ML estimates for materials that may not exist (not first-principles results):

Task: estimate the ML-r²SCAN+U result for rhombohedral CdMnCr₂O₆ (R3, no. 146) (absolute temperature 300 K).
Answer: lattice thermal diffusivity 4.3 mm²/s

Q: What does ML-r²SCAN+U give for triclinic Ba₄VZn₃CdCu₃F₂₄ (P1, no. 1)?
A: The magnetisation is 0.046 T.

Q: What does ML-r²SCAN+U give for triclinic NaTa(PO₄)₂ (P1, no. 1)?
A: The volume is 13.6 Å³ per atom.

Task: estimate the ML-r²SCAN+rVV10 result for Al2SnTe (I-42d) (at 300 K).
Answer: median free path (heat carriers) 239 nm

Q: What does ML-DFT-r2SCAN give for KVO(SO4)2 (P212121)?
A: The estimated least direct gap slope with log volume is -0.68 eV.

Task: estimate the ML-r²SCAN+U result for orthorhombic Cu₂NiO₃ (Pmmn, no. 59).
Answer: largest atomic moment 1.59 μB

Task: estimate the ML-r²SCAN+rVV10 result for monoclinic Ca₈Rh₂Au (C2/m, no. 12).
Answer: unscreened plasma energy of free electrons 2.63 eV

Q: What does ML-DFT-r2SCAN give for orthorhombic Mg₆In (Cmcm, no. 63)?
A: The sunlight absorbed by an opaque piece is 12.6 %.